Machine-learning estimates, not calculations

ML-predicted HSE06 run on m-HfO2, missing oxygen atom paired with an extra, interstitial beryllium atom (remark: shallow levels aren't counted) finished: transition level above valence band (+4/+2) = 2.76 eV
ML-predicted HSE06 run on wurtzite AlN, complex of silver at an aluminum site and an oxygen atom occupying a nitrogen site (remark: shallow levels aren't counted) finished: energy of the 0/-1 transition above the valence band top = 1.62 eV